Machine-learning estimates, not calculations

compound  theory  remark  work of separation [J/m²]
Pt(111) on Sr-ended SrHfO3(010) (orthorhombic perovskite structure)  surrogate r2SCAN+rVV10  this method failed a lab check: a work of adhesion's change between two substrates  1.18
Hf2S(10-12) deposited on RuAl(100)  surrogate r2SCAN+rVV10  -  5.21